Rough figures, taken from calculations and perturbed at random

Within approximate hybrid DFT (HSE06), Ga on Al's site next to La on Al's site in alpha-Al2O3 [R-3c] is found to have a transition level below conduction band (0/-2) of 0.93 eV. F_i–O_F in calcium difluoride [Fm-3m] was studied in approximate hybrid DFT (HSE06) (remark: O_F–F_i(+1) has rearranged away from the named sites), where its transition level below conduction band (+1/0) equals 7.94 eV. H_i–Mg_C in cubic diamond (carbon) was studied in approximate hybrid DFT (HSE06), where its transition level below conduction band (+1/0) equals 4.86 eV. Sc on Hf's site next to W on Hf's site in HfZrO4 [Pc] (an ordered alloy) was studied in approximate hybrid DFT (HSE06) (remark: some electrons of Sc_Hf–W_Hf(-4) may be the host's own), where its transition level below conduction band (-2/-4) equals 0.37 eV.